Estimates, from a fitted model

Columns: ML-estimated static relative permittivity; ML-estimated melting point [K]; ML-estimated atomic volume [Å³ per atom]
Sr3Ge0.2Si0.8RuO6.76: 11.3 1774 13.79
Ca3 Mg1 Nb2 O9 (#164): 29.6 2158 12.02
Mo2 O8 Rb1 Tb1: 9.3 1418 16.19
O4 Sb1 Y1: 13.3 2086 12.62
Ba0.04Sr0.96O: 15.1 2592 17.29
F7 Si1 Tl3: 17.8 693 17.85
Cl19 Cr4 Cs7: 5.6 933 29.7
Ba3 Bi1 Br1 O5 Sn1: 16.3 1589 20.6
Ho1.5Bi0.5CuB4O10: 11.1 1544 10.22
Zr0.9Cr0.1O2: 24.0 2462 11.40
Cs3Cd2F7: 10.0 1047 19.50
Ba2YbNbCe0.0176Hf0.0004O6.036: 34.5 2541 14.74
Nb2 P2 Se15 Sr5: 13.8 1237 26.6
Li2BaTiO4: 11.2 1574 13.10
Ca4ScB3S10: 11.2 1300 20.9
Ca1 Cl1 I1 (#62): 6.6 993 34.3
H4 Pt1: 10.3 383 8.52
B4 K3 O12 Y3: 8.4 1499 13.59
N5 O14 Pr1: 5.7 539 13.20
Cu3 O12 Ta3 Y1: 34.1 1808 11.31
Ba2 Ce1 O4: 21.6 2000 18.40
Sr(BrO3)2: 6.9 776 16.37
Ce1 Cl3 H14 S7: 6.3 480 15.55
O4 Pb1 Te1: 26.1 1266 14.20
Zn2Si0.2Ge0.8O4: 7.2 1675 13.08
Ba2La0.036NbTe0.6054InO5.4486: 32.3 1783 16.36
Ge2 O11 Si2 Sr2 Zn1: 9.8 1588 12.70
Co2 Na6 O5: 9.2 1213 14.43
Na3BeBSi2O8: 6.2 1410 11.52
Ti0.25Zr0.25Ru0.0625Hf0.1875Sn0.25O2: 33.9 1907 11.41
Cs2 Li2 O7 V2: 7.8 1012 17.05
K2 O3 Rb1 Tl1: 9.2 981 21.1